Values estimated by a neural network for possibly hypothetical materials (not first-principles results)

ML-r2SCAN predicts that Ba2Au2Ag15 (R-3m) has a real part of the dielectric constant at a wavelength of 633 nm of -14.2. ML-r2SCAN gives Y₂Ga₃Al₂ (C2/m) a real part of the dielectric constant at a wavelength of 633 nm of 1.4. ML-r2SCAN gives HfZr2Pt2W (C2/m) a real part of the dielectric constant at a wavelength of 633 nm of 2.2. ML-r2SCAN+rVV10 predicts that Na₂Mn₆Bi₃Pt₃S₂₁ (C2/m) has a real part of the dielectric constant at a wavelength of 633 nm of 10.0.